Estimated by a model fitted to DFT

| Formula | Functional | Work of separation [J/m²] |
|---|---|---|
| P2_1/m Ir4Si5(100) on a P6_3/mmc Ta2GaC(0001) substrate | estimated r2SCAN+rVV10 | 4.1 |
| P3221 SiO2(01-11) on Pn-3m Ag2O(110) | estimated r2SCAN+rVV10 | 1 |
| R-3m Ge4As2Te7(0001) on a P6_3/mmc BN(0001) substrate | estimated r2SCAN+rVV10 | 0.3 |
| P-31c Ti3O(10-11) on Pnma NiSi(001) | estimated r2SCAN+rVV10 | 4.3 |